Machine-learning estimates for materials that may not exist:

C10H10Ta2O3 (P-1)
functional: ML-r²SCAN+rVV10
hydrostatic bulk modulus: 15 GPa

monoclinic Zr₃Co₃CN (Pm)
functional: ML-r2SCAN meta-GGA
hydrostatic bulk modulus: 188 GPa

trigonal lanthanum yttrium silver oxide LaYAg₂O₄ (P3̄m1)
functional: ML-r2SCAN meta-GGA
hydrostatic bulk modulus: 102 GPa

Mn6BeSnN2 (P4/mmm)
functional: ML-r2SCAN meta-GGA
hydrostatic bulk modulus: 106 GPa

tetragonal Mn-Ni-Rh-Ga compound MnNiRhGa (I4̄m2)
functional: ML-r2SCAN meta-GGA
hydrostatic bulk modulus: 182 GPa

Zr28Mn5Si8Ge21 (P-1)
functional: ML-r2SCAN meta-GGA
hydrostatic bulk modulus: 127 GPa

monoclinic Ca-Al-Au compound Ca₃AlAu (P2₁/m)
functional: ML-r2SCAN meta-GGA
hydrostatic bulk modulus: 33 GPa

orthorhombic manganese iridium germanide Mn₅Ir₆Ge (Immm)
functional: ML-r2SCAN meta-GGA
hydrostatic bulk modulus: 235 GPa

tetragonal Sc₁₃Ta₄BeC₉N₆ (P4/mmm)
functional: ML-r2SCAN meta-GGA
hydrostatic bulk modulus: 207 GPa

tetragonal SrP₄Ir₇Pd (P4mm)
functional: ML-r2SCAN meta-GGA
hydrostatic bulk modulus: 217 GPa

Hf8InSn2 (C2/m)
functional: ML-r2SCAN meta-GGA
hydrostatic bulk modulus: 111 GPa

orthorhombic lithium iron titanium oxide LiFeTiO₄ (Imma)
functional: ML-r²SCAN+U
hydrostatic bulk modulus: 143 GPa